Estimates, from a fitted model

# ML-estimated Debye temperature Θ_D [kelvins]
LaTe13 160
Ba6Li23 188
NbOsBi (F-43m, #216) 245
CaPIr 273
Y3SnH2 344
TiCuAs (P6_3/mmc, #194) 351
NbMgSe2 (P-6m2, #187) 329
Cs4In3I12Cl 105
Cd0.988GaBi0.012 (F-43m) 173
YGe3Pd (Cmmm, #65) 273
BaCu2 175
YbRh1.92Fe0.08Si2 336
LuPdAs 249
Pt6Zr 273
Mg2GeSiP4 417
K0.98Rb0.02MgBi 208
K2.5Cs0.5LuSi2O7 400
GaBW 468
Mo3Cr2Bi3 221
Co6RhW6 372
LaSr0.7Ba0.3NiO4 381
Hf2Si3B 470
Rb3GeI5 113
cesium magnesium fluoride 324
FeS2Te2 244
In4Te 133
Zr3SiC2 595
CaCrNi15Ge12 359
Ca0.91LaZn0.09NiO4 429
Nb0.78Zr0.22 233
DyCuSi2 431
Cr0.25Mo0.75 464